Estimated by a model fitted to DFT

compound & theory & separation work [J m-2] \\
\hline
praseodymium oxyiodide (001) [P4/nmm]/silicon (100) [Fd-3m] junction & estimated r2SCAN+rVV10 & 0.36 \\